Estimated by a model fitted to DFT

1. Ge in Fd-3m, K migration by the interstitial mechanism, diamond-cubic, charge +1: estimated r2SCAN meta-GGA migration barrier 1.32 eV
2. zinc blende GaAs, tantalum hopping between interstitial positions, +1 charge state: ML-r2SCAN meta-GGA migration barrier 1.63 eV
3. wurtzite GaN, zirconium hopping between interstitial positions, +4 charge state: ML-HSE06 hybrid DFT migration barrier 1.78 eV
4. bixbyite Y2O3, sodium hopping between interstitial positions, +1 charge state: ML-estimated r2SCAN meta-GGA migration barrier 1.42 eV
5. Al2O3 in R-3c, W migration by the vacancy mechanism, corundum, on Al's site, paired with a vacancy of Al, charge -2: ML-estimated HSE06 hybrid DFT migration barrier 2.89 eV
6. ordered zinc blende Si0.5Ge0.5, palladium hopping between interstitial positions, +1 charge state: ML-predicted r2SCAN meta-GGA migration barrier 0.31 eV
7. rutile TiO2, bismuth hopping between interstitial positions, +5 charge state: surrogate HSE06 hybrid DFT migration barrier 1.77 eV
8. InP in F-43m, Ni migration by the interstitial mechanism, zinc-blende, charge 0: ML-predicted r2SCAN meta-GGA migration barrier 0.69 eV
9. zinc blende ZnS, palladium hopping between interstitial positions, +2 charge state: estimated HSE06 hybrid DFT migration barrier 0.76 eV
10. NiSi2 in Fm-3m, Al migration by the vacancy mechanism, fluorite-type, on Si's site, paired with a vacancy of Si: estimated r2SCAN meta-GGA migration barrier 1.79 eV
11. TiSi2 in Fddd, Be migration by the vacancy mechanism, C54, on Si's site, paired with a vacancy of Si: ML-predicted r2SCAN meta-GGA migration barrier 0.95 eV
12. diamond-cubic C, vacancy-assisted diffusion of substitutional niobium on carbon sites, neutral: ML-r2SCAN meta-GGA migration barrier 8.88 eV
13. cuprite Cu2O, iron hopping between interstitial positions, +3 charge state: ML-HSE06 hybrid DFT migration barrier 0.57 eV
14. SiC in F-43m, vanadium migration by the vacancy mechanism, 3C, on Si's site, paired with a vacancy of Si, charge 0: estimated r2SCAN meta-GGA migration barrier 4.54 eV
15. wurtzite ZnO, vacancy-assisted diffusion of substitutional rhenium on zinc sites, -2 charge state: ML-r2SCAN meta-GGA migration barrier 1.87 eV
16. bulk 2H-WS2, zirconium hopping between interstitial positions, +4 charge state: ML-estimated r2SCAN meta-GGA migration barrier 1.58 eV
17. BeO in P63mc, Ti migration by the interstitial mechanism, wurtzite, charge +4: ML-r2SCAN meta-GGA migration barrier 2.3 eV
18. bixbyite Sc2O3, cobalt hopping between interstitial positions, +3 charge state: estimated HSE06 hybrid DFT migration barrier 2.07 eV
19. zinc blende CdTe, vacancy-assisted diffusion of substitutional scandium on cadmium sites, -1 charge state: estimated r2SCAN meta-GGA migration barrier 1.15 eV
20. diamond-cubic Si, vacancy-assisted diffusion of substitutional manganese on silicon sites, +2 charge state: surrogate r2SCAN meta-GGA migration barrier 1.49 eV
21. zinc blende GaSb, calcium hopping between interstitial positions, +2 charge state: ML-estimated r2SCAN meta-GGA migration barrier 1.27 eV
22. ZnTe in F-43m, Mo migration by the interstitial mechanism, zinc-blende, charge +3: ML-predicted r2SCAN meta-GGA migration barrier 1.41 eV
23. InGaZnO4 in P2/m, W migration by the interstitial mechanism, ordered crystalline, charge +2: surrogate HSE06 hybrid DFT migration barrier 1.23 eV
24. ZnSe in F-43m, Mn migration by the vacancy mechanism, zinc-blende, on Zn's site, paired with a vacancy of Zn, charge -1: estimated HSE06 hybrid DFT migration barrier 1.46 eV